ML-r2SCAN+rVV10 and r2SCAN predicts that RbTlWS$_{4}$ [#11] has a wavenumber of the most intense infrared band of 459 cm⁻¹.